HfNi3O5 (P-1, No. 2) by ML-r²SCAN+U -> maximum local magnetic moment 1.70 μ_B
BaF11FeMn3 (R3, No. 146) by ML-r²SCAN -> maximum local magnetic moment 4.2 μ_B
GaV2Cu (Immm) by ML-r²SCAN -> maximum local magnetic moment 1.50 μ_B
Ni2MnRuO6 (P2/c) by ML-HSE -> maximum local magnetic moment 2.99 μ_B
Co6Fe3O26Rh3Sb3 (P-31c, No. 163) by ML-r²SCAN+U -> maximum local magnetic moment 3.86 μ_B
BeCo3Si4 (R-3m, No. 166) by ML-r²SCAN -> maximum local magnetic moment 0.281 μ_B
Cu37Ir2O40 (P-1) by ML-r²SCAN+U -> maximum local magnetic moment 0.64 μ_B
Ir3Sb2TeTi2 (P6/mmm, No. 191) by ML-r²SCAN -> maximum local magnetic moment 0.384 μ_B